# A fitted model's guesses for real and hypothetical materials

ML-DD-RSH-CAM gives Mg on In's site in BiInSe3 [R3m] (remark: further charges may be stable) a (0/-) defect level above the top of the valence band of 0.00 eV.
ML-r²SCAN predicts that IrPt4Mn5 [No. 123] has an estimated energy gap of 0.00 eV.